Estimates, from a fitted model

ML-estimated work function φ [electron volts]:
Fe2Nb2GeTe4Se4 is 4.98
CuGe (copper germanide) is 4.72
intermetallic BaGa6 (Pm-3m, cubic) is 3.70
Al2I (aluminum iodide) (Fm-3m, cubic) is 4.39
Fe3Te4 (iron telluride) is 4.86
F is 6.54
CaIrS3 (calcium iridium sulfide) is 4.60
CRh is 5.07
Hf3Ba3GeS10 is 4.41
La0.13Sr0.87B6 (lanthanum strontium boride) is 2.88
Fe0.4Cr0.6As2 is 4.82
Ta0.25Zr0.75C (tantalum zirconium carbide) is 3.73
germanium monoxide is 5.52